These calculated values have been blurred a little, so none is exact.

The association energy (energy released on pairing) for C$_{\mathrm{Al}}^{•}$ + C$_{\mathrm{O}}^{••••}$ ⇌ (C$_{\mathrm{Al}}$-C$_{\mathrm{O}}$)$^{•••••}$ for a C substitutional on Al adjacent to a C substitutional on O (C$_{\mathrm{Al}}$–C$_{\mathrm{O}}$) in corundum (Al$_2$O$_3$) (remark: C_Al–C_O(+5) may not be converged; the host may rearrange around C_Al–C_O(+5); C_O(+4) may not be converged; a level of C_Al–C_O may be missing), according to approximate PBE0, is about 2.57 eV.
With approximate DFT-HSE06, the association energy (energy released on pairing) for La$_{\mathrm{Hf}}^{×}$ + H$_{\mathrm{i}}^{•}$ ⇌ (La$_{\mathrm{Hf}}$-H$_{\mathrm{i}}$)$^{•}$ for a La substitutional on Hf adjacent to interstitial H (La$_{\mathrm{Hf}}$–H$_{\mathrm{i}}$) in HfZrO$_4$ (Pc, long-range-ordered alloy) is 0.0 eV.
When an In substitutional on Ga adjacent to a Sn substitutional on Ga (In$_{\mathrm{Ga}}$–Sn$_{\mathrm{Ga}}$) in β-Ga$_2$O$_3$ (C2/m) is treated with approximate DFT-HSE06, the association energy (energy released on pairing) for In$_{\mathrm{Ga}}^{×}$ + Sn$_{\mathrm{Ga}}^{•}$ ⇌ (In$_{\mathrm{Ga}}$-Sn$_{\mathrm{Ga}}$)$^{•}$ is -0.1 eV.
In approximate DFT-r2SCAN, the association energy (energy released on pairing) for Mo$_{\mathrm{In}}^{••}$ + F$_{\mathrm{i}}$′ ⇌ (Mo$_{\mathrm{In}}$-F$_{\mathrm{i}}$)$^{•}$ associated with a Mo substitutional on In adjacent to interstitial F (Mo$_{\mathrm{In}}$–F$_{\mathrm{i}}$) in bixbyite In$_2$O$_3$ (Ia$\bar{3}$) (remark: F_i can rearrange into a lower defect) is about 1.06 eV.
Approximate DFT-HSE06 puts the association energy (energy released on pairing) for p-type limit, E$_F$ = E$_v$ for Al on Si's site next to a vacancy of N in β-Si3N4 (P63/m) at 1.59 eV.
The predicted association energy (energy released on pairing) for Ge$_{\mathrm{Zr}}$′′ + V$_{\mathrm{O}}^{×}$ ⇌ (Ge$_{\mathrm{Zr}}$-V$_{\mathrm{O}}$)′′ for a Ge substitutional on Zr adjacent to an O vacancy (Ge$_{\mathrm{Zr}}$–V$_{\mathrm{O}}$) in m-ZrO$_2$, using approximate DFT-HSE06, is about 1.08 eV.
The short answer is that the approximate DFT-r2SCAN association energy (energy released on pairing) for Sn$_{\mathrm{In}}^{•}$ + H$_{\mathrm{i}}^{•}$ ⇌ (Sn$_{\mathrm{In}}$-H$_{\mathrm{i}}$)$^{••}$ for a Sn substitutional on In adjacent to interstitial H (Sn$_{\mathrm{In}}$–H$_{\mathrm{i}}$) in bixbyite In$_2$O$_3$ (Ia$\bar{3}$) is about -0.02 eV.
